Values estimated by a neural network for materials that may not exist (not calculations).

Calculations on cubic GdK3Si2O7 in P4_332 with ML-r2SCAN yield a predicted band gap Eg of 4.52 eV. Calculations on glassy Al-Si-O-N (cation ratio Al:Si = 58:42, N/(N+O) = 0.16) with ML-r2SCAN+rVV10 (remark: a learned potential made the glass) yield a material density of 2.86 g/cm^3. Calculations on KCu3Se2 in C2/m with ML-r2SCAN+rVV10, averaged at 300 K yield an avg. mh* of 0.67 m0. With ML-r2SCAN with HSE06 band edges, we obtain for a ScGa contact on c-BN(001) (remark: this method failed a lab check) an electron barrier height of 3.18 eV. Calculations on C13H23ClO in P21 with ML-r2SCAN+rVV10 yield a hole effective mass of 13.8 m0. Calculations on tetragonal Sn2CuNiBa in P4/nmm with ML-r2SCAN yield a ħω_p of 4.35 eV. Calculations on ML SnO contacted by In(001) with ML-r2SCAN+rVV10 yield an unrelaxed W_sep of 0.34 J/m^2. Calculations on a neutral tellurium vacancy (V_Te) in rhombohedral LiSb2Te4 in R-3m (Te-rich) with ML-r2SCAN+rVV10 yield a defect formation energy of 0.77 eV. With ML-r2SCAN+rVV10, we obtain for orthorhombic NpCoTlS3 in Pmmm an electron band mass of 3.3 m0. Calculations on P-6m2 WC(10-11) on P63/mmc GaS(0001) with ML-r2SCAN+rVV10 with HSE06 band edges (remark: this method failed a lab check) yield an electron barrier height of 0.56 eV. Calculations on tetragonal PdNi2Nb in I4/mmm with ML-PBEsol yield a ρ(300 K) of 13.0 μΩ cm. Calculations on the junction between Cd0.625Mg0.375Te and In0.875Al0.125P on a (001) InP substrate with ML-HSE06+SOC (remark: this method failed a lab check) yield a hole barrier from Cd0.625Mg0.375Te into In0.875Al0.125P of 0.52 eV. With ML-r2SCAN+rVV10, we obtain for the CaHI homobilayer (remark: this method failed a lab check) a work of separation W_sep of 0.229 J/m^2. Calculations on cubic Mg2Ge(110) on a trigonal Ag2BaS2(0001) substrate with ML-r2SCAN+rVV10 with HSE06 band edges yield a hole barrier from Mg2Ge into Ag2BaS2 of 1.69 eV. Calculations on the hexagonal Sr(10-11)/cubic Fe3O4(100) interface with ML-r2SCAN+rVV10 (remark: this method failed a lab check) yield a W_sep of 2.81 J/m^2. Calculations on YAgCl4 in Pnma with ML-r2SCAN yield an electron band mass of 1.25 m0.